formula & symmetry & method & result \\
\hline
BaSrSi & F-43m & ML-r²SCAN & clamped-ion dielectric permittivity ε(∞) 11.5 \\
Li2Ho6Si2MoS17 & R3 & ML-r²SCAN & r2SCAN-calculated ε_inf 7.33 \\
ordered Mg0.75Zn0.25Te & I-42m & ML-r²SCAN & r2SCAN-calculated ε_inf 5.56 \\
lanthanum gallate (LaGaO3) & Imma & ML-HSE06 & clamped-ion dielectric permittivity ε(∞) 4.36 \\
Zn8SnS8Cl4 & P-42m & ML-HSE06 & clamped-ion dielectric permittivity ε(∞) 4.38 \\
germanium disulfide (GeS2) & I-42d & ML-HSE06 & clamped-ion dielectric permittivity ε(∞) 5.09 \\
C6H6BrCdNO3 & R3 & ML-r²SCAN & clamped-ion dielectric permittivity ε(∞) 2.89 \\
Ag2PtF6 & P42/mnm & ML-r²SCAN & clamped-ion dielectric permittivity ε(∞) 3.25 \\
LiCaVO4 & I-4 & ML-HSE06 & clamped-ion dielectric permittivity ε(∞) 3.07 \\
Rb2HgSnSe4 & I-42m & ML-r²SCAN & r2SCAN-calculated ε_inf 5.51 \\
CdAlSbSe & Pmm2 & ML-r²SCAN & r2SCAN-calculated ε_inf 8.3 \\
Ag2BeSnS4 & I-4 & ML-r²SCAN & clamped-ion dielectric permittivity ε(∞) 6.66 \\